Calculated results with some random noise added

{"compound": "4H-SiC", "space_group": "P63mc", "system": "Be on Si's site next to P on C's site", "method": "approximate hybrid DFT (HSE06)", "pairing energy for (Be(Si)-P(C))[0] from Be(Si)[1-] + P(C)[1+] (positive = bound) [eV]": 1.67}
{"compound": "β-silicon nitride", "space_group": "P6_3/m", "system": "P(Si)-Ti(Si) pair", "method": "approximate hybrid DFT (HSE06)", "pairing energy for (P(Si)-Ti(Si))[1+] from P(Si)[1+] + Ti(Si)[0] (positive = bound) [eV]": 0.38}
{"compound": "monoclinic HfO2", "space_group": "P21/c", "system": "Ca on Hf's site next to N on O's site", "method": "approximate hybrid DFT (HSE06)", "pairing energy for (Ca(Hf)-N(O))[3-] from Ca(Hf)[2-] + N(O)[1-] (positive = bound) [eV]": -1.25}
{"compound": "GaAs (gallium arsenide)", "system": "B(Ga)-Te(As) pair", "method": "approximate hybrid DFT (HSE06)", "pairing energy for neutral pair from neutral constituents (positive = bound) [eV]": 0.29}
{"compound": "zinc-blende boron arsenide", "system": "Sn(i) diffusion, neutral", "method": "approximate DFT (r2SCAN)", "migration barrier for 3D percolation [eV]": 3.06}
{"compound": "LaAlO3", "space_group": "R-3c", "system": "Si migration by the interstitial mechanism, rhombohedral, charge 0", "method": "approximate DFT (r2SCAN)", "remark": "r2SCAN's barrier changed by -0.34 eV from the smaller supercell to the larger, so it may not be converged in the cell's size", "migration barrier for 3D percolation [eV]": 1.49}
{"compound": "zinc-blende InP", "space_group": "F-43m", "system": "Cd on In's site next to interstitial H", "method": "approximate hybrid DFT (HSE06)", "pairing energy for n-type limit, EF = Ec (positive = bound) [eV]": 0.67}
{"compound": "rutile titanium dioxide", "system": "Co(i) diffusion, +3 charge state", "method": "approximate DFT (r2SCAN)", "remark": "1 of the search's elastic bands or relaxations gave no result, which could hide a lower path; The test that the top is a first-order saddle didn't settle; At the highest saddle the closed shell isn't the lowest electronic state; If the spin changes on the way, to 2 unpaired electrons, the barrier in r2SCAN could be as low as 1.09 eV; If the spin changes on the way, to 2 unpaired electrons, the barrier in HSE06 could be as low as 0.88 eV; If the spin changes on the way, to 4 unpaired electrons, the barrier in r2SCAN in the smaller cell could be as low as 1.37 eV", "Em along [0 0 1] [eV]": 2.74}
{"compound": "β-gallium oxide", "system": "F(O)-Hf(Ga) pair", "method": "approximate hybrid DFT (HSE06)", "remark": "F_O–Hf_Ga(0) has rearranged away from the named sites; at or just beyond a band edge in HSE06", "transition level (2+/0) above Ev [eV]": 4.29}
{"compound": "α-Al2O3", "space_group": "R-3c", "system": "Zr on Al's site next to Zr on Al's site", "method": "approximate hybrid DFT (HSE06)", "double donor level (2+/1+) above Ev [eV]": 4.67}
{"compound": "Si (silicon)", "system": "S(Si)-O(i) pair", "method": "approximate hybrid DFT (HSE06)", "pairing energy for p-type limit, EF = Ev (positive = bound) [eV]": 0.44}
{"compound": "α-tin monoxide", "system": "Ga(Sn)-V(Sn) pair", "method": "approximate hybrid DFT (HSE06)", "pairing energy for neutral pair from neutral constituents (positive = bound) [eV]": 1.21}
{"compound": "monoclinic zirconia", "system": "Nb(Zr)-F(i) pair", "method": "approximate hybrid DFT (HSE06)", "remark": "Nb_Zr–F_i(+2) can rearrange into a lower defect; Nb_Zr–F_i(+2) is lower with its parts further apart; Nb_Zr–F_i can rearrange into a lower defect; the host may rearrange around Nb_Zr–F_i(+2)", "double donor level (2+/1+) above Ev [eV]": 0.65}
{"compound": "wurtzite GaN", "space_group": "P63mc", "system": "F on N's site next to F on N's site", "method": "approximate hybrid DFT (HSE06)", "pairing energy for neutral pair from neutral constituents (positive = bound) [eV]": 0.99}
{"compound": "wurtzite AlN", "space_group": "P63mc", "system": "Hf on Al's site next to Zn on Al's site", "method": "approximate hybrid DFT (HSE06)", "acceptor level (0/1-) above Ev [eV]": 5.61}
{"compound": "InGaZnO4 (IGZO)", "space_group": "P2/m", "system": "V(Zn)-V(Zn) pair, ordered alloy phase", "method": "approximate hybrid DFT (HSE06)", "remark": "v_Zn–v_Zn can rearrange into a lower defect", "transition level (1-/3-) above Ev [eV]": 2.25}